Machine-learning estimates, not calculations

Crystal, Theory, Remark, Work of separation (WoS) [J/m^2]
P6/mmm ScB2(11-20) on a Pnma Co2Si(101) substrate, ML-predicted r2SCAN+rVV10, -, 4.43
Cmcm YGe3(010) on an I-42d CuInSe2(101) substrate, ML-predicted r2SCAN+rVV10, this method failed a lab check: work of separation, 1.82
Pm-3m YbIn(111) on an I4/mmm Li2CN2(101) substrate, ML-predicted r2SCAN+rVV10, this method failed a lab check: work of separation, 0.68
P-3m1 SiTe2(0001) on a Fm-3m Au(111) substrate, ML-predicted r2SCAN+rVV10, -, 1.04
I4/mmm Hf3Te2(001) on P63/mmc Co(0001), ML-predicted r2SCAN+rVV10, -, 0.97
Pnma NiGe(011) on an I4/mcm Nb5Si3(100) substrate, ML-predicted r2SCAN+rVV10, -, 3.44
Cmcm Zr3AlN(021) on P63/mmc Re(10-10), ML-predicted r2SCAN+rVV10, -, 4.65
Fm-3m Pt(111) on a Pnma Ni3B(001) substrate, ML-predicted r2SCAN+rVV10, -, 4.7